Approximate values from a learned model for real and hypothetical materials (not simulated directly)

We ran ML-r²SCAN with HSE06 band edges on ScCo on ZnSe(001) (remark: this method failed a lab check) and found that its electron barrier is 0.67 eV.
When AuIn2 on CdTe(001) is calculated with ML-r²SCAN with HSE06 band edges (remark: this method failed a lab check), the electron barrier is 0.30 eV.